Neural-network predictions for known or invented materials

compound & functional & remark & work of separation [J/m²] \\
\hline
cubic Rb$_{2}$O(110) deposited on tetragonal Nb$_{5}$Se$_{4}$(110) & ML-r2SCAN+rVV10 & this method failed a lab check & 1.11 \\
Ia-3d Y3Al5O12(110) on P42/ncm AuBr(001), fit 2 & ML-r2SCAN+rVV10 & this method failed a lab check & 0.41 \\
P21/c XeF3(10-1) on R-3m Bi2Se3(0001) & ML-r2SCAN+rVV10 & this method failed a lab check & 0.15 \\
trigonal GaAsO$_{4}$(01$\bar{1}$2) deposited on orthorhombic InS(010) & ML-r2SCAN+rVV10 & this method failed a lab check & 1.13 \\
face-centered cubic Pb(111) deposited on rhombohedral InGaZnO$_{4}$(11$\bar{2}$0) & ML-r2SCAN+rVV10 & this method failed a lab check & 0.90 \\
trigonal BaMg$_{2}$P$_{2}$(10$\bar{1}$1) deposited on tetragonal BaO$_{2}$(001) & ML-r2SCAN+rVV10 & this method failed a lab check & 0.70 \\
P6/mmm TaB2(10-11) on Fm-3m SnTe(100) & ML-r2SCAN+rVV10 & this method failed a lab check & 1.06 \\
tetragonal Sn(110) deposited on cubic CoSi(111) & ML-r2SCAN+rVV10 & this method failed a lab check & 2.55 \\
AlB2-type ThNi$_{2}$(10$\bar{1}$0) deposited on tetragonal SnO(001) & ML-r2SCAN+rVV10 & this method failed a lab check & 2.01 \\
tetragonal ZnSnP$_{2}$(110) deposited on cubic NaCl(100) & ML-r2SCAN+rVV10 & this method failed a lab check & 0.23 \\
rhombohedral CdCN$_{2}$(11$\bar{2}$0) deposited on hexagonal TiSe(10$\bar{1}$0) & ML-r2SCAN+rVV10 & this method failed a lab check & 0.92 \\
cubic BeS(110) deposited on hexagonal AgCoO$_{2}$(0001) & ML-r2SCAN+rVV10 & this method failed a lab check & 0.87 \\
413 MAX phase AlTi$_{4}$N$_{3}$(0001) deposited on tetragonal AgGaSe$_{2}$(101) & ML-r2SCAN+rVV10 & this method failed a lab check & 2.90 \\
bct In(001) deposited on cubic RuAl(100) & ML-r2SCAN+rVV10 & this method failed a lab check & 4.14 \\
P63/mmc Nb4AlC3(0001) on I-42d CuGaSe2(103) & ML-r2SCAN+rVV10 & this method failed a lab check & 2.77 \\
Fe2P-type Pd$_{2}$Si(10$\bar{1}$0) deposited on zircon GdVO$_{4}$(100) & ML-r2SCAN+rVV10 & this method failed a lab check & 0.97 \\